ML estimates for real and hypothetical materials.

Calculations on gadolinium hopping between interstitial positions in Al5Gd3O12 garnet (ion charge: 3, path: the easiest) with ML-HSE06 on a learned potential's paths yield a diffusion barrier of 2.2 eV. Calculations on strontium vacancy hopping in Ni4SrO8 (R-3m, No. 166) (ion charge: 2, path: the easiest) with ML-r2SCAN+U on a learned potential's paths yield a diffusion barrier of 0.9 eV. With ML-r2SCAN on a learned potential's paths, we obtain for nickel vacancy hopping in Ni2MgSc (Amm2, No. 38) (path: the easiest) a diffusion barrier of 0.6 eV. Calculations on aluminum hopping between interstitial positions in AlMo4C3 (P6_3/mmc, No. 194) (path: the easiest) with ML-r2SCAN on a learned potential's paths yield a diffusion barrier of 0.2 eV. With ML-HSE06 on a learned potential's paths, we obtain for sulfur vacancy hopping in Y2S3 (C2/m, No. 12) (ion charge: -2, path: the easiest) a diffusion barrier of 1.5 eV. Calculations on aluminum vacancy hopping in TaAlO4 (C2/m, No. 12) (ion charge: 3, path: the easiest) with ML-HSE06 on a learned potential's paths yield a diffusion barrier of 1.8 eV. With ML-r2SCAN on a learned potential's paths, we obtain for gallium vacancy hopping in Ga10NiLa2 (I4/mmm, No. 139) (path: the easiest) a diffusion barrier of 0.3 eV. With ML-r2SCAN on a learned potential's paths, we obtain for cobalt vacancy hopping in Co4Ti3Zr (P4/mmm, No. 123) (path: the easiest) a diffusion barrier of 1.6 eV.